Formula  Symmetry  System  Method  Heat capacity weighted anharmonic linewidth percent of frequency
rubidium niobate  Pnma, #62  evaluated at temperature T = 300 K  ML-r2SCAN  4.25